These calculated values have been blurred a little, so none is exact.

The approximate HSE06 result for the VBO (In0.5Al0.5As relative to In0.5Ga0.5As) of the junction between the In0.5Al0.5As layer and the underlying (001)-oriented In0.5Ga0.5As is about -0.19 eV.
For the interface of GaP on Si(001), the VBO (GaP relative to Si) expected from approximate r²SCAN is -0.67 eV.
Within approximate HSE06, the VBO (Si0.5Ge0.5 relative to Si) for the Si0.5Ge0.5-on-Si(111) heterojunction (remark: the alloy is an ordered stand-in) comes to 0.51 eV.
If you need the VBO (In0.5Al0.5As relative to InP) for the junction between the In0.5Al0.5As layer and the underlying (001)-oriented InP, approximate HSE06 gives about 0.4 eV.
Using approximate HSE06, we find that the VBO (Si0.75Ge0.25 relative to Si) for the Si0.75Ge0.25-on-Si(001) heterojunction (remark: the alloy is an ordered stand-in) is about -0.12 eV.
